Output of a DFT surrogate for materials that may not exist:

compound & method & remark & result \\
\hline
In₀.₂₅Al₀.₁₂₅Ga₀.₆₂₅As/Zn₀.₈₁₂₅Cd₀.₁₈₇₅S₀.₅₆₂₅Se₀.₄₃₇₅ interface (substrate: GaAs(001)) & ML-HSE06 + spin-orbit coupling & this method failed a lab check & hole barrier from In₀.₂₅Al₀.₁₂₅Ga₀.₆₂₅As into Zn₀.₈₁₂₅Cd₀.₁₈₇₅S₀.₅₆₂₅Se₀.₄₃₇₅ 1.2 eV \\
SiGe (96.875% Ge)/ZnSe interface (substrate: GaAs(110)) & ML-HSE06 + spin-orbit coupling & this method failed a lab check & hole barrier from Si₀.₀₃₁₂₅Ge₀.₉₆₈₇₅ into ZnSe 1.6 eV \\
HgZnSe (62.5% Hg)/GaSb interface (substrate: GaAs₀.₀₆₂₅Sb₀.₉₃₇₅(001)) & ML-HSE06 + spin-orbit coupling & this method failed a lab check & hole barrier from Hg₀.₆₂₅Zn₀.₃₇₅Se into GaSb -0.8 eV \\
In₀.₂₅Ga₀.₇₅P₀.₁₈₇₅Sb₀.₈₁₂₅/InGaSb (12.5% In) interface (substrate: GaSb(001)) & ML-HSE06 + spin-orbit coupling & this method failed a lab check & hole barrier from In₀.₂₅Ga₀.₇₅P₀.₁₈₇₅Sb₀.₈₁₂₅ into In₀.₁₂₅Ga₀.₈₇₅Sb -0.1 eV \\